- ordered K₂Sr₀.₆Ca₀.₄MgCl₆ in R-3: ML-r2SCAN+rVV10 energy of cohesion 3.8 eV/atom